Values estimated by a neural network for materials that may not exist

Within ML-HSE06 with spin–orbit coupling, Hg0.3125Zn0.6875Se/In0.375Ga0.625As on InP(001) (remark: this method failed a lab check) is found to have an electron barrier from Hg₀.₃₁₂₅Zn₀.₆₈₇₅Se into In₀.₃₇₅Ga₀.₆₂₅As of -0.03 eV.